# A fitted model's guesses for real and hypothetical materials (not simulated directly)

Q: What does ML-r2SCAN+rVV10 give for hexagonal Cs2Te2 (cesium telluride) (space group P-62m) (remark: without LO-TO splitting)?
A: The highest zone-center phonon frequency is 177 cm-1.